Output of a DFT surrogate for real and hypothetical materials.

Pt, dilute solid solution of zinc by ML-r²SCAN -> heat of solution from its element -1.56 eV